Output of a DFT surrogate for materials that may not exist

ML-r2SCAN gives Rb3TlNbO3F3 (space group P1) a r2SCAN electronic dielectric constant of 2.97. ML-r2SCAN gives KCuMgS2 (space group P2/c) a high-frequency dielectric constant of 4.00. ML-r²SCAN+U and HSE06 predicts that BaMgNiF6 (space group C2/c) has a high-frequency dielectric constant of 2.07. ML-HSE06 predicts that GaV3O9 (space group Cc) has a high-frequency dielectric constant of 3.47. ML-HSE06 gives PdTi2O6 (space group C2/c) a high-frequency dielectric constant of 6.69. ML-HSE06, on the structure from r²SCAN+rVV10 predicts that BaB2Se4 (space group I4/m) has an ε∞ (HSE06) of 5.38. ML-HSE06 gives Sr6(BP4O16)(PO4) (space group I-4c2) a high-frequency dielectric constant of 2.57. ML-r²SCAN+U and HSE06 gives CaMnGeS4 (space group Pbcm) a high-frequency dielectric constant of 5.25. ML-r2SCAN gives Sc3In5O12 (space group Ia-3d) a high-frequency dielectric constant of 4.53. ML-r²SCAN and r²SCAN+rVV10 gives Li2C2S8·2H2O (space group P-1) a high-frequency dielectric constant of 3.59. ML-r²SCAN and HSE06 predicts that Ag3ZnF6 (space group P21/c) has a high-frequency dielectric constant of 3.36. ML-HSE06 gives KNaLiBr3 (space group P21/m) a high-frequency dielectric constant of 2.59. ML-r²SCANh gives CdTiO3 (space group Pmc21) a high-frequency dielectric constant of 5.63. ML-r2SCAN predicts that YTlSe3 (space group R3m) has a r2SCAN electronic dielectric constant of 8.5. ML-r2SCAN gives Li3YMg3F12 (space group C2/m) a high-frequency dielectric constant of 2.00. ML-r²SCAN and r²SCAN+rVV10 gives CaSiTe3RuSe8 (space group P1) a high-frequency dielectric constant of 10.8. ML-r²SCANh gives GeTiO4 (space group Pna21) a high-frequency dielectric constant of 4.94. ML-HSE06 gives Cu2SiO5 (space group P21) a high-frequency dielectric constant of 5.55. ML-HSE06 predicts that Ho3PaAg3Cl16 (space group P21) has a high-frequency dielectric constant of 3.20. ML-HSE06 gives Al2WO6 (space group Pnma) a high-frequency dielectric constant of 4.02. ML-r2SCAN predicts that Zn3InAgHgTe8 (space group I-4) has a r2SCAN electronic dielectric constant of 10.7. ML-HSE06 gives Ba2UO2(PO4)2 (space group C2/m) a high-frequency dielectric constant of 2.85. ML-HSE06 gives SrPd2S4 (space group P21/m) a high-frequency dielectric constant of 7.89. ML-HSE06 gives CuInAsO3I (space group P-1) a high-frequency dielectric constant of 4.46.